Machine-learned estimates follow: all values approximate what the named method would give, and none is a calculation or measurement. Some random noise has been added.

Property: relaxed work of separation; system: Ag(001) on Ta-ended ε-TaN-type TaN(0001) with Ti at a dose of 6.0e14 cm^-2 trapped beneath the film (remark: this method has passed no lab check, and failed one on pairs that react); estimated r2SCAN+rVV10 value: 3.4 J/m².
The estimated r2SCAN prediction for the work of separation of Ti-ended TiB2(0001) (aluminium diboride structure) coated with Au(111), with 9.0 atoms of Si per square nanometre at the boundary (remark: not checked against measurements) is 2.3 J/m2.
Method: estimated r2SCAN; property: relaxed separation work (lower of the values for leaving the impurity on the film or on the substrate); structure: the Pt(001)/sinoite-type Si2N2O(110) junction incorporating Cl at 6.9 atoms per nm² (remark: not checked against measurements); value: about 0.4 J/m².
As for the Co(0001)/rock salt-type TiN(110) boundary decorated with 1/3 ML of O (remark: this method has passed no lab check, and failed one on pairs that react), the relaxed separation energy per unit area with estimated r2SCAN+rVV10 comes out at 1.4 J/m2.
Within estimated r2SCAN+rVV10, the relaxed adhesion energy (work per area to split the interface, minimized over which surface keeps the impurity) for the Tl(0001)/Si2N2O(110) (sinoite structure) junction incorporating F at 13.9 atoms per nm² (remark: this method failed its lab check) comes to about 1.7 J/m2.
